Task: estimate the ML-r²SCAN with HSE06 band edges result for N on O's site in Ba3Te2O9 (P63/mmc) (remark: further charges may be stable).
Answer: acceptor ionization energy (0/−) 2.3 eV

Task: estimate the ML-r²SCAN+rVV10 result for amorphous Bi69Si25Zr6 oxide (remark: a learned potential made the glass).
Answer: E-modulus 53 GPa

Task: estimate the ML-r²SCAN result for LaPt2Zn3 (P6/mmm).
Answer: Drude plasma frequency 5.6 eV

Q: What does ML-r²SCAN+rVV10 with HSE06 band edges give for hexagonal BaAg<sub>5</sub>(0001) on a tetragonal GeO<sub>2</sub>(110) substrate (remark: this method failed a lab check)?
A: The n-type Schottky barrier height is 0.3 eV.

Task: estimate the ML-r²SCAN+rVV10 result for MgZn2Se2S (Cmc21) (temperature: 300).
Answer: average LTC at 300 K excluding isotope scattering, from r2SCAN Boltzmann transport calculations 12 W/m-K

Task: estimate the ML-r²SCAN result for Sn<sub>2</sub>RuNiTa<sub>2</sub> (#122).
Answer: total (electronic + ionic) dielectric constant 31

Q: What does ML-r²SCAN with HSE06 band edges give for the H<sub>i</sub> defect in TaCsB<sub>2</sub>O<sub>6</sub> (#31) (under the most favorable growth conditions for the defect) (remark: further charges may be stable)?
A: The formation energy with the Fermi level at midgap is 0.0 eV.

Task: estimate the ML-HSE06 + SOC result for the CdZnO (25% Cd)/Mg<sub>0.25</sub>Cd<sub>0.125</sub>Zn<sub>0.625</sub>O heterojunction grown on GaN(0001) (remark: this method failed a lab check).
Answer: barrier height for electrons going from Cd<sub>0.25</sub>Zn<sub>0.75</sub>O to Mg<sub>0.25</sub>Cd<sub>0.125</sub>Zn<sub>0.625</sub>O 0.6 eV

Q: What does ML-r²SCAN give for a (10-10) slab of ZrBaN<sub>2</sub> (#194)?
A: The IP is 2.2 eV.

Q: What does ML-r²SCAN give for NbHf<sub>7</sub>Si<sub>4</sub>B<sub>8</sub> (#115)?
A: The r2SCAN plasma frequency is 3.6 eV.

Task: estimate the ML-r²SCAN+rVV10 result for the (001) surface of ZrVC2 (I41/amd).
Answer: work function 3.8 eV

Q: What does ML-r²SCAN give for the neutral V<sub>Sr</sub> defect in TaSr<sub>2</sub>N<sub>3</sub> (#64) (at the Sr-rich extreme)?
A: The formation energy is 5.8 eV.

Task: estimate the ML-r²SCAN result for MnV<sub>2</sub>B<sub>2</sub> (#127).
Answer: shear modulus 222 GPa

Q: What does ML-r²SCAN+rVV10 give for Fd-3m MgSc2S4(100) on Cc Cu2GeSe3(010) (remark: this method failed a lab check)?
A: The interface separation energy is 0.8 J/m².

Q: What does ML-r²SCAN+rVV10 with HSE06 band edges give for CuAu(101) on top of SrMoO<sub>4</sub>(001)?
A: The n-type Schottky barrier height is 1.2 eV.

Task: estimate the ML-HSE06 + SOC result for the ZnCdSe (56.25% Zn)/MgSTe (25% Te) heterojunction grown on InP(001) (remark: this method failed a lab check).
Answer: barrier height for electrons going from Zn<sub>0.5625</sub>Cd<sub>0.4375</sub>Se to MgS<sub>0.75</sub>Te<sub>0.25</sub> 1.0 eV

Task: estimate the ML-r²SCAN+rVV10 result for Cd<sub>3</sub>Be<sub>3</sub>Sr<sub>3</sub>Rb<sub>6</sub>P<sub>8</sub> (#2).
Answer: estimated bandgap 1.4 eV

Q: What does an ML model of a dielectric-dependent hybrid + SOC give for a Ba0.5Sr0.5Sn0.5Ti0.5O3/SrHfO3 heterostructure, strained to BiAl0.25Sc0.75O3 (001) (remark: this method failed a lab check)?
A: The barrier height for holes going from Ba<sub>0.5</sub>Sr<sub>0.5</sub>Sn<sub>0.5</sub>Ti<sub>0.5</sub>O<sub>3</sub> to SrHfO<sub>3</sub> is 0.1 eV.

Task: estimate the ML-r²SCAN result for a crystalline Pt<sub>3</sub>Ir/a-HfO<sub>2</sub> stack, with 7 O/nm² at the interface (remark: a learned potential made the glass; this method failed a lab check).
Answer: metal gate effective work function 6.3 eV

Q: What does ML-r²SCAN with HSE06 band edges give for the F<sub>O</sub> defect in cation-ordered rock salt lithium orthoniobate (remark: further charges may be stable)?
A: The acceptor ionization energy (0/−) is 4.9 eV.

Task: estimate the ML-DD-RSH-CAM result for Se vacancy in Cu2ZnSiSe3S (Cm) (remark: further charges may be stable).
Answer: acceptor ionization energy (0/−) 1.6 eV

Task: estimate the ML-r²SCAN+rVV10 with HSE06 band edges result for P-3m1 SnS2(0001) on P42/ncm AuBr(001).
Answer: barrier height for holes going from SnS<sub>2</sub> to AuBr -1.4 eV

Task: estimate the ML-r²SCAN result for the (010) surface of W2Si (Fddd).
Answer: γ<sub>surf</sub> 2.9 J/m²

Task: estimate the ML-r²SCAN+rVV10 result for the (001) surface of Sr2Al2Ni3GePd4Rh (P-42m).
Answer: work function 2.0 eV

Q: What does ML-r²SCAN with HSE06 band edges give for a La<sub>3</sub>S<sub>4</sub>/InAlAs<sub>2</sub>(110) Schottky contact (remark: this method failed a lab check)?
A: The n-type Schottky barrier height is 0.4 eV.

Task: estimate the ML-HSE06 result for MgSrGe<sub>2</sub>O<sub>6</sub> (#44).
Answer: estimated bandgap 4.7 eV

Q: What does ML-r²SCAN give for a (0001) slab of Zr<sub>4</sub>TeN<sub>2</sub> (#194)?
A: The work function is 4.5 eV.

Task: estimate the ML-r²SCAN+rVV10 result for amorphous 76.5SiO<sub>2</sub>–23.5Nb<sub>2</sub>O<sub>5</sub> (mol%) (remark: a learned potential made the glass).
Answer: E-modulus 58 GPa

Q: What does ML-r²SCAN with HSE06 band edges give for a W<sub>2</sub>B/In<sub>2</sub>AsP(001) Schottky contact (remark: this method failed a lab check)?
A: The n-type Schottky barrier height is 0.0 eV.

Q: What does ML-r²SCAN with HSE06 band edges give for a Zr<sub>5</sub>Pb<sub>3</sub>/AlN(0001) Schottky contact (remark: this method failed a lab check)?
A: The n-type Schottky barrier height is 2.2 eV.

Task: estimate the ML-r²SCAN result for Ga<sub>3</sub>Au<sub>4</sub>Sr<sub>2</sub>Sb (#115).
Answer: shear modulus 21 GPa

Task: estimate the ML-r²SCAN result for KScH2As2O8 (C2/c).
Answer: electronic dielectric constant 2.8